Output of a DFT surrogate for real and hypothetical materials (not simulated directly)

[ML-r2SCAN] Al₃Mo/a-SiO₂ interface (remark: a learned potential made the glass): unrelaxed work of separation = 0.62 J m⁻²
[ML-r2SCAN] crystalline PbWN2 on amorphous Al2O3 with 4.5 O/nm² between them (remark: a learned potential made the glass): unrelaxed work of separation = 2.69 J m⁻²
[ML-r2SCAN] crystalline Zr₃WN₄/a-Al₂O₃ interface, interfacial oxygen 4.5 nm⁻² (remark: a learned potential made the glass): unrelaxed work of separation = 4.43 J m⁻²
[ML-r2SCAN] crystalline Ru₃Al/a-SiO₂ interface (remark: a learned potential made the glass): unrelaxed work of separation = 0.87 J m⁻²